ML-r²SCAN predicts that Ag3Mg2Co3 in P63/mcm has a predicted band-gap energy of 0.00 eV.